These calculated values have been blurred a little, so none is exact

1. α-Al2O3, Al-site Zn next to Al-site Ca (Zn_{Al}–Ca_{Al}): approximate HSE06 hybrid DFT binding energy of the complex (Ca_{Al} (q = -1) + Zn_{Al} (q = 0) -> (Ca_{Al}–Zn_{Al}) (q = -1), positive = bound) 0.6 eV
2. HfO4Zr [Pc], Hf-site Y next to O-site N (Y_{Hf}–N_{O}), an ordered alloy: approximate HSE06 hybrid DFT binding energy of the complex (N_{O} (q = +3) + Y_{Hf} (q = -1) -> (N_{O}–Y_{Hf}) (q = +2), positive = bound) 0.51 eV
3. α-quartz O2Si, F interstitial next to O-site C (F_{i}–C_{O}): approximate HSE06 hybrid DFT (remark: C_O–F_i(+3) can rearrange into a lower defect; C_O–F_i(+3) may not be converged; C_O–F_i can rearrange into a lower defect; the host may rearrange around C_O–F_i(+3); F_i(+1) can rearrange into a lower defect; F_i can rearrange into a lower defect) binding energy of the complex (Fermi level at the valence band maximum, positive = bound) 4.31 eV
4. Cu2O [Pn-3m], copper divacancy (V_{Cu}–V_{Cu}): approximate HSE06 hybrid DFT (remark: the host may rearrange around v_Cu(0)) binding energy of the complex (V_{Cu} (q = 0) + V_{Cu} (q = 0) -> (V_{Cu}–V_{Cu}) (q = 0), positive = bound) 0.11 eV
5. Si, Sb at a substitutional site next to Al at a substitutional site (Sb_{Si}–Al_{Si}): approximate HSE06 hybrid DFT binding energy of the complex (Fermi level in the middle of the gap, positive = bound) 0.73 eV
6. zincblende GeSi, O interstitial next to a Ge vacancy (O_{i}–V_{Ge}), an ordered alloy: approximate HSE06 hybrid DFT (remark: v_Ge–O_i(-2) can rearrange into a lower defect; the host may rearrange around v_Ge–O_i(-2); v_Ge–O_i can rearrange into a lower defect; v_Ge(-2) can rearrange into a lower defect) binding energy of the complex (V_{Ge} (q = -2) + O_{i} (q = 0) -> (V_{Ge}–O_{i}) (q = -2), positive = bound) 2.71 eV
7. monoclinic O2Zr [P21/c], O-site N next to O-site C (N_{O}–C_{O}): approximate HSE06 hybrid DFT (remark: C_O(+6) may not be converged; a level of C_O–N_O may be missing) binding energy of the complex (C_{O} (q = +6) + N_{O} (q = -1) -> (C_{O}–N_{O}) (q = +5), positive = bound) 3.23 eV
8. HfSiO4 [I41/amd], Ti on Hf's site next to a vacancy of Hf: approximate HSE06 hybrid DFT (remark: the host may rearrange around Ti_Hf–v_Hf(+1); the host may rearrange around v_Hf(+1)) binding energy of the complex (Ti_{Hf} (q = 0) + V_{Hf} (q = +1) -> (Ti_{Hf}–V_{Hf}) (q = +1), positive = bound) 0.29 eV
9. zinc-blende CdTe [F-43m], As on Te's site next to Ga on Cd's site: approximate HSE06 hybrid DFT (remark: the host may rearrange around As_Te(+1)) binding energy of the complex (Fermi level at the valence band maximum, positive = bound) 0.27 eV
10. 3C-CSi, H interstitial next to C-site B (H_{i}–B_{C}): approximate HSE06 hybrid DFT binding energy of the complex (Fermi level at the conduction band minimum, positive = bound) 0.6 eV
11. wurtzite GaN [P63mc], Cd on Ga's site next to S on N's site: approximate HSE06 hybrid DFT binding energy of the complex (Cd_{Ga} (q = 0) + S_{N} (q = +1) -> (Cd_{Ga}–S_{N}) (q = +1), positive = bound) -0.11 eV
12. C [Fd-3m], Sn–vacancy pair (V_{C}–Sn_{C}): approximate HSE06 hybrid DFT binding energy of the complex (Fermi level at the conduction band minimum, positive = bound) 10.61 eV
13. AlAs, Al-site Si next to Al-site Be (Si_{Al}–Be_{Al}): approximate HSE06 hybrid DFT binding energy of the complex (Be_{Al} (q = -1) + Si_{Al} (q = +1) -> (Be_{Al}–Si_{Al}) (q = 0), positive = bound) 0.38 eV
14. HfO2 [Pca21], O-site N next to O-site F (N_{O}–F_{O}): approximate HSE06 hybrid DFT binding energy of the complex (F_{O} (q = +1) + N_{O} (q = -1) -> (F_{O}–N_{O}) (q = 0), positive = bound) 0.16 eV
15. AlN, Al vacancy next to Al-site Ge (V_{Al}–Ge_{Al}): approximate HSE06 hybrid DFT (remark: v_Al can rearrange into a lower defect) binding energy of the complex (Ge_{Al} (q = +1) + V_{Al} (q = -2) -> (Ge_{Al}–V_{Al}) (q = -1), positive = bound) 1.37 eV
16. GaInO4Zn [P2/m], Zn-site Al next to Ga-site Al (Al_{Zn}–Al_{Ga}), an ordered alloy: approximate HSE06 hybrid DFT binding energy of the complex (Fermi level at the conduction band minimum, positive = bound) 0.26 eV
17. beta-Ga2O3 [C2/m], Ga-site Ti next to Ga-site Ca (Ti_{Ga}–Ca_{Ga}): approximate HSE06 hybrid DFT binding energy of the complex (neutral defects, positive = bound) 3.36 eV
18. zinc-blende InP [F-43m], Zn on In's site next to Zn on In's site: approximate HSE06 hybrid DFT binding energy of the complex (Zn_{In} (q = -1) + Zn_{In} (q = -1) -> (Zn_{In}–Zn_{In}) (q = -2), positive = bound) -0.28 eV
19. fluorite CaF2, interstitial F next to a Ca vacancy (F_{i}–V_{Ca}): approximate HSE06 hybrid DFT (remark: v_Ca–F_i(-3) may not be converged) binding energy of the complex (Fermi level at the conduction band minimum, positive = bound) -0.53 eV
20. 2H-MoS2, H interstitial next to the H interstitial (H_{i}–H_{i}): approximate HSE06 hybrid DFT binding energy of the complex (neutral defects, positive = bound) 1.93 eV
21. GaSb, H interstitial next to Ga-site Be (H_{i}–Be_{Ga}): approximate HSE06 hybrid DFT binding energy of the complex (Be_{Ga} (q = -1) + H_{i} (q = +1) -> (Be_{Ga}–H_{i}) (q = 0), positive = bound) 0.16 eV
22. anatase TiO2 [I41/amd], N on O's site next to interstitial H: approximate HSE06 hybrid DFT binding energy of the complex (neutral defects, positive = bound) 2.02 eV
23. Ge, Ga at a substitutional site next to B at a substitutional site (Ga_{Ge}–B_{Ge}): approximate HSE06 hybrid DFT binding energy of the complex (neutral defects, positive = bound) 0.21 eV